These calculated values have been blurred a little, so none is exact

polar orthorhombic HfO₂ (Pca2₁), Ta_Hf-Sr_Hf by approximate HSE => (−/2−) defect level above the top of the valence band 5.05 eV